Machine-learning estimates for possibly hypothetical materials (not simulated directly).

| formula | space group | case | method | result |
|---|---|---|---|---|
| In4K3As7 | I4122, tetragonal | - | ML-r2SCAN meta-GGA | average lattice thermal conductivity κ_L at 300 K without isotope scattering (Boltzmann transport equation, r2SCAN) 1.08 W/mK |
| CaC2O4 | P21/c, monoclinic | - | ML-r2SCAN meta-GGA | average lattice thermal conductivity κ_L at 300 K without isotope scattering (Boltzmann transport equation, r2SCAN) 3.20 W/mK |
| VZnO3 | Cmcm, orthorhombic | at T = 300 K | ML-r²SCAN+U | lattice thermal conductivity without isotope scattering 7.7 W/mK |
| ordered CoIn0.5Al0.5O3 | P63/mcm, hexagonal | at T = 300 K | ML-r²SCAN+U | lattice thermal conductivity without isotope scattering 36 W/mK |